Surrogate-model predictions

At the estimated r2SCAN+rVV10 level, NbN(10-11) [P-6m2] grown on ScSe(100) [Fm-3m] shows an interface separation energy of 2.45 J/m2. According to estimated r2SCAN+rVV10, Bi2O2Te(101) [I4/mmm] grown on InVO4(010) [Cmcm] has an interface separation energy of 0.6 J/m2. According to estimated r2SCAN+rVV10, Na2S(110) [Fm-3m] grown on BaSe(100) [Fm-3m] has an interface separation energy of 0.37 J/m2. According to estimated r2SCAN+rVV10, BaZnF4(010) [Cmc21] grown on Mg2GeO4(110) [Fd-3m] has an interface separation energy of 1.07 J/m2. According to estimated r2SCAN+rVV10, Pm-3m Sr3BiN(110) on Fm-3m BaF2(110) has an interface separation energy of 0.72 J/m2. According to estimated r2SCAN+rVV10, Fm-3m KBr(100) on R-3m RbLaSe2(10-14) has an interface separation energy of 0.51 J/m2. At the estimated r2SCAN+rVV10 level, Ag2F(01-11) [P-3m1] grown on CoGe2(110) [Cmce] shows an interface separation energy of 1.53 J/m2. At the estimated r2SCAN+rVV10 level, Pm-3n Mo3Ga(111) on Fm-3m Co2MnSi(111) shows an interface separation energy of 5.47 J/m2. At the estimated r2SCAN+rVV10 level, CoSi2(111) (fluorite structure) with a Sr(001) overlayer (remark: this method has passed no lab check, and failed one on pairs that react) shows a work of interfacial separation per unit area of 2.04 J/m2. At the estimated r2SCAN+rVV10 level, PdCu3(100) [Pm-3m] grown on ZnSiN2(010) [Pna21] (remark: this method failed a lab check: work of separation) shows an interface separation energy of 2.2 J/m2. At the estimated r2SCAN+rVV10 level, ZrO2(−111) (baddeleyite structure) with a Li(110) overlayer (remark: this method failed a lab check: a work of adhesion's change between two substrates) shows a work of interfacial separation per unit area of 1.26 J/m2. At the estimated r2SCAN+rVV10 level, Nb3Te(110) [Pm-3n] grown on Sb2Te3(0001) [R-3m] (remark: this method failed a lab check: work of separation) shows an interface separation energy of 2.48 J/m2. According to estimated r2SCAN+rVV10, PtSi(011) [Pnma] grown on TiO2(101) [P42/mnm] (remark: this method failed a lab check: work of separation) has an interface separation energy of 1.55 J/m2. According to estimated r2SCAN+rVV10, W2C(010) [Pbcn] grown on Na2PtO2(011) [Immm] (remark: this method failed a lab check: work of separation) has an interface separation energy of 1.45 J/m2. At the estimated r2SCAN+rVV10 level, TiO2(101) (rutile structure) with a NiAl(110) overlayer (remark: this method failed a lab check: a work of adhesion's change between two substrates) shows a work of interfacial separation per unit area of 1.23 J/m2. At the estimated r2SCAN+rVV10 level, Nb(110) [Im-3m] grown on CoCr2O4(100) [Fd-3m] (remark: this method failed a lab check: work of separation) shows an interface separation energy of 3.79 J/m2.